Estimated by a model fitted to DFT

estimated r2SCAN+rVV10 predicts that tetragonal Fe₂B(101) grown on tetragonal Mo₂N(100) has a work of separation of 3.8 J/m².
estimated r2SCAN+rVV10 gives cubic ZrB₁₂(100) grown on CsCl-type ErMg(110) a work of separation of 3.6 J/m².